This document contains no calculations or measurements, only machine-learned estimates of what each named method would give. Some random noise has been added.

With ML-estimated r2SCAN, the relaxed separation work (lower of the values for leaving the impurity on the film or on the substrate) for Cd(0001) deposited over a sheet density of 1.1e15 F atoms per cm² on M′-fergusonite-type YTaO4(-111) (remark: not checked against measurements) is 1.0 J/m².
The ML-estimated r2SCAN result for the relaxed separation energy per unit area of the Pd(111)/HfO2(210) (polar orthorhombic hafnia structure) interface after the addition of 4.4 atoms/nm² of C (remark: not checked against measurements) is 0.9 J/m².
Here the binding energy (cost of moving the two defects far apart, all species neutral) for a pair of adjacent defects in litharge-type SnO comprising As substituting for Sn and a single O vacancy is given by ML-estimated HSE06 as 0.5 eV.
For reference, the ML-estimated HSE06 pairing energy (isolated neutral defects minus neutral pair, positive if bound) for In at a site normally held by Sr paired with an interstitial Cr atom at nearest-neighbour distance in tetragonal SrTiO3 is about 3.15 eV.
As for the first-neighbour pair formed by Cl substituting for O and the Sb-on-O substitution in Sc2O3, the complex binding energy (sum of the two neutral formation energies minus that of the neutral pair) with ML-estimated HSE06 comes out at 2.41 eV.
[ML-estimated r2SCAN+rVV10] The work of separation (relaxed separated slabs minus the joined interface, per unit area, with the impurity on its preferred side) for an interface holding 4.5 atoms/nm² of Zr between Pd(111) and tetragonal zirconia-type HfO2(101) (remark: this method failed a lab check: a work of adhesion's change between two substrates) is 1.8 J/m2.
We report the ML-estimated HSE06 neutral-pair binding energy for the Na-on-Si substitution and the Ba-on-Si substitution on neighbouring sites in SiGe as about 1.6 eV.
Question: For substitutional P on the Si site placed at the TiPt8-on-Si(110) interface (remark: an idealized interface), what is the interface segregation energy (referenced to the dopant inside the semiconductor, negative if the best interface site attracts it) in ML-estimated r2SCAN? Answer: about -0.59 eV.
The value we adopt for the ML-estimated HSE06 binding energy (drop in energy from two distant neutral defects to one neutral pair) of the Cr-on-Sn substitution next to Mg occupying one Sn site in rutile SnO2 is about 1.48 eV.
In this work, the solute segregation energy (energy with the dopant at its preferred interface site less that with it in the semiconductor) for the Hf3Ge2/Si(001) interface with Al at a site normally held by Si (remark: an idealized interface) at the ML-estimated r2SCAN level is -1.1 eV.
Density functional theory with ML-estimated r2SCAN puts the interfacial work of separation for Li(110) bonded to ζ-Fe2N-type Mo2C(111) with a sheet density of 5.1e14 H atoms per cm² in between (remark: not checked against measurements) at about 2.5 J/m².
The total binding energy (energy released on assembling the neutral cluster from isolated neutral defects) that ML-estimated HSE06 assigns to a monovacancy with two Sb and two Si substituted in its first shell in Ge (Fd-3m) is 2.98 eV.
The table lists the ML-estimated r2SCAN+rVV10 work of adhesion (energy per area to part the interface into relaxed surfaces, leaving the impurity where the energy is lower) for TiN(001) on CuAl2-type Ni2B(101) with N at a coverage of 1/4 ML where the two meet (remark: this method has passed no lab check, and failed one on pairs that react) as 1.2 J/m².
[ML-estimated r2SCAN] The interfacial segregation energy (energy at the preferred interface site, taking the semiconductor interior as zero) for BaGe6 on Si(110) with one In atom in place of a host Si atom at the interface (remark: an idealized interface) is -2.0 eV.
